Estimated by a model fitted to DFT

formula, method, remark, work of separation [J/m²]
P4/mmm MnPt(001) on Fd-3m TiW(111) [bcc (111)], estimated r²SCAN+rVV10, -, 4.7
CoAl(110) on Zr-ended SrZrO3(010) (orthorhombic perovskite structure), estimated r²SCAN+rVV10, this method failed a lab check: a work of adhesion's change between two substrates, 1.3
film of hexagonal Mg(10-10) on cubic BAs(110), estimated r²SCAN+rVV10, this method failed a lab check: work of separation, 1.6
film of orthorhombic Ba2In2O5(100) on orthorhombic As2O5(100), estimated r²SCAN+rVV10, -, 2.4
film of hexagonal Zr(0001) on hexagonal Ti2InN(0001), estimated r²SCAN+rVV10, -, 4
Pn-3m Ag2O(100) on Pnnm PtO2(100), estimated r²SCAN+rVV10, -, 2.3
film of HfO2(011) [Pbca] on tetragonal KAlF4(102), estimated r²SCAN+rVV10, -, 0.8
film of cubic Fe(110) on cubic YMg(100), estimated r²SCAN+rVV10, -, 3.1
P4/mmm MnIr(101) on P4/nmm SnO(001), estimated r²SCAN+rVV10, this method failed a lab check: work of separation, 1.3
film of orthorhombic Co2Si(001) on trigonal PtSe2(0001), estimated r²SCAN+rVV10, -, 1.3
film of orthorhombic HfSi(210) on tetragonal NbGa3(112), estimated r²SCAN+rVV10, -, 2.8
film of hexagonal Be(0001) on cubic YPt3(100), estimated r²SCAN+rVV10, -, 4.6
film of cubic Pd(100) on cubic YB12(110), estimated r²SCAN+rVV10, -, 4.1
film of rhombohedral InBO3(10-11) on rhombohedral GaF3(01-12), estimated r²SCAN+rVV10, -, 1
P63/mmc Hf(10-10) on Fd-3m Si(111), estimated r²SCAN+rVV10, this method failed a lab check: work of separation, 3.7
La(111)/trigonal boria-type B2O3(01−11) interface, estimated r²SCAN+rVV10, this method failed a lab check: a work of adhesion's change between two substrates, 0.8